Estimates for ideal, clean interfaces

* NaAlF4(010)/tetragonal HfO2(001) junction: estimated r2SCAN+rVV10 interface separation energy 0.7 J/m²